Estimated by a model fitted to DFT

{"formula": "zinc-blende SiGe", "sg": "F-43m", "case": "complex of the Ge monovacancy and a single Au atom replacing Ge at nearest-neighbour separation, an ordered alloy", "xc": "ML-predicted HSE06", "remark": "shallow levels aren't counted", "-1/-2 ionization level above the VBM [eV]": 0.78}
{"formula": "tetragonal SrTiO3", "case": "La on the Sr site paired with Re substituting for Sr", "xc": "surrogate HSE06", "remark": "shallow levels aren't counted", "transition level above valence band (+5/+4) [eV]": 1.19}
{"formula": "β-Ga2O3", "sg": "C2/m", "case": "Fe on the Ga sublattice as a nearest neighbour of one Hf atom in place of a host Ga atom", "xc": "ML-HSE06", "remark": "shallow levels aren't counted", "thermodynamic charge transition level (+1/0) from the valence band [eV]": 3.24}
{"formula": "rutile GeO2", "case": "Al substituting for Ge immediately neighbouring S substituting for O", "xc": "ML-predicted HSE06", "remark": "shallow levels aren't counted", "location of ε(+5/+3) above the valence band edge [eV]": 0.3}
{"formula": "alpha-quartz SiO2", "case": "Sc occupying one Si site immediately neighbouring a vacancy left by a missing Si atom", "xc": "surrogate HSE06", "remark": "shallow levels aren't counted", "+1/0 level, VBM-referenced [eV]": 1.05}
{"formula": "tetragonal rutile SnO2", "case": "single I atom replacing O as a nearest neighbour of a single Al atom replacing Sn", "xc": "ML-predicted HSE06", "remark": "shallow levels aren't counted", "position of the +4/+2 level above the VBM [eV]": 0.35}
{"formula": "zinc-blende AlAs", "case": "V_As-H_i pair", "xc": "ML-predicted HSE06", "remark": "shallow levels aren't counted", "0/-1 charge-state transition energy above the VBM [eV]": 1.75}
{"formula": "zircon-type ZrSiO4", "case": "Zr substituting for Si next to a Li_i interstitial", "xc": "ML-predicted HSE06", "remark": "shallow levels aren't counted", "transition level above valence band (+1/-1) [eV]": 5.51}